Machine-learning estimates, not calculations

estimated HSE06 run on aluminum nitride, complex of a gallium-for-nitrogen substitution and a cadmium-for-aluminum substitution (remark: shallow levels aren't counted) finished: transition level above valence band (+3/+1) = 1.61 eV
estimated HSE06 run on zircon (ZrSiO4), complex of the cobalt interstitial and a chlorine-for-oxygen substitution (remark: shallow levels aren't counted) finished: transition level above valence band (+2/+1) = 4.83 eV
ML-estimated HSE06 run on C (space group Fd-3m), Ag on C's site next to interstitial N (remark: shallow levels aren't counted) finished: transition level above valence band (-1/-2) = 3.61 eV
ML-estimated HSE06 run on 4H-silicon carbide, complex of a vanadium-for-silicon substitution and a magnesium-for-carbon substitution (remark: shallow levels aren't counted) finished: transition level above valence band (+2/+1) = 0.48 eV